# Predictions of a model fitted to DFT for possibly hypothetical materials

ML-r2SCAN+rVV10 predicts that RbNa₂LuBr₄Cl₂ (space group #5) has a K_0 of 16.0 GPa. ML-r²SCAN gives Cu(PF₆)F (space group #74) a K_0 of 18.1 GPa. ML-r²SCAN predicts that SnMo₂Pt₃O₁₁ (tin molybdenum platinum oxide) (space group #11) has a K_0 of 110 GPa. ML-r2SCAN+rVV10 gives K₂Ni(CN)₂ (space group #136) a K_0 of 33.1 GPa. ML-r²SCAN gives CsReOF₆ (space group #14) a K_0 of 14.7 GPa. ML-r2SCAN+rVV10 gives ThTi₂N₄ (thorium titanium nitride) (space group #60) a K_0 of 213 GPa. ML-r²SCAN gives La₂GaCu₂₄Sn₉Pd₄ (space group #22) a K_0 of 121 GPa. ML-r2SCAN+rVV10 gives C₁₂H₁₄Cl₂O₅S (space group #2) a K_0 of 12.5 GPa. ML-r²SCAN predicts that Sr5In2Ga3NiAg6 (space group C2/m) has a K_0 of 47.8 GPa. ML-r2SCAN+rVV10 predicts that NbCuGe₂ (niobium copper germanide) (space group #123) has a K_0 of 159 GPa. ML-r²SCAN gives the Ta-Nb-W compound Ta₃Nb₂W (space group #11) a K_0 of 208 GPa. ML-r2SCAN+U predicts that FeTi₃Nb₅N₁₆ (iron titanium niobium nitride) (space group #1) has a K_0 of 208 GPa. ML-r2SCAN+rVV10 predicts that K₂Al₂BiAs (potassium aluminum bismuth arsenide) (space group #99) has a K_0 of 23.6 GPa. ML-r²SCAN predicts that the Cr-Mn-Co compound CrMn₄Co₃ (space group #123) has a K_0 of 155 GPa. ML-r2SCAN+rVV10 predicts that Rb2GeCl5F (space group I4mm) has a K_0 of 17.7 GPa. ML-r²SCAN predicts that Ca4SrAc3Zn3TaO15 (space group P63mc) has a K_0 of 118 GPa. ML-r²SCAN predicts that Hf₂Sc₂ZnGa₈Ni₇Sn₄ (space group #99) has a K_0 of 119 GPa. ML-r²SCAN gives Ba₂Y₉Mg₄ScTl₂ (space group #164) a K_0 of 37.0 GPa. ML-r2SCAN+U predicts that Mg₃Mo₇O₂₀ (magnesium molybdenum oxide) (space group #65) has a K_0 of 194 GPa. ML-r²SCAN predicts that the Ca-Pu-Hg-Bi compound CaPu₂Hg₃Bi₆ (space group #44) has a K_0 of 43.2 GPa. ML-r2SCAN+rVV10 predicts that LiCa₂C₃H (space group #127) has a K_0 of 80 GPa. ML-r2SCAN+rVV10 gives Mg₃PdSb₄(BF₄)₄F₁₈ (space group #146) a K_0 of 21.3 GPa. ML-r²SCAN predicts that the Nb-Ga-Ir-Au compound NbGa₃Ir₃Au (space group #69) has a K_0 of 207 GPa. ML-PBEsol gives Nb₃Cr₈Tc₄Sn₂Pb₄ (space group #12) a K_0 of 147 GPa.